Source of all values: a machine-learned model estimating the named method's output, not calculations or measurements. Some random noise has been added.

In ML-predicted HSE06, the neutral binding energy (referenced to the two isolated neutral defects, positive if pairing is favoured) associated with a single Ba atom replacing Hf and one Mo atom in an interstitial position on neighbouring sites in HfSiO4 is 6.9 eV.
For monolayer WS2 containing the Se-on-S substitution and the Cl adatom as nearest neighbours, ML-predicted HSE06 gives the association energy (energy released on pairing, with all species neutral) as 0.9 eV.
Estimated pairwise binding energy for wurtzite AlN with C occupying one N site sitting right next to interstitial N (remark: all defects neutral) (ML-predicted HSE06): 3.3 eV.
ML-predicted HSE06 puts the pair binding strength (energy by which the neutral pair lies below its separate neutral constituents) for the nearest-neighbour pair of the Ga-on-Mo substitution and the F-on-S substitution in monolayer MoS2 at 2.4 eV.
Within ML-predicted HSE06, the pair binding strength (energy by which the neutral pair lies below its separate neutral constituents) for a single Cu interstitial paired with one In atom in place of a host Ga atom at nearest-neighbour distance in GaN (P63mc) comes to 0.9 eV.
Entry for a single N interstitial and interstitial Ag side by side in SiC (F-43m) (remark: all defects neutral): ML-predicted HSE06 pairwise binding energy = about 2.6 eV.
The ML-predicted HSE06 result for the binding energy (energy released when two neutral defects form a neutral pair) of Te occupying one As site as a nearest neighbour of the Sn_Ga substitutional defect in GaAs (F-43m) is 0.4 eV.
In the ML-predicted HSE06 description of bulk 2H-WSe2 with Al at an interstitial site sitting right next to Cl substituting for Se, the defect-pair binding energy (all species neutral, positive for attraction) is 0.38 eV.
Method: ML-predicted HSE06; property: binding energy (neutral pair relative to its separate neutral parts, positive if bound); structure: a complex of the Mn_Al substitutional defect and Se substituting for O at nearest-neighbour separation in θ-Al2O3; value: 0.4 eV.
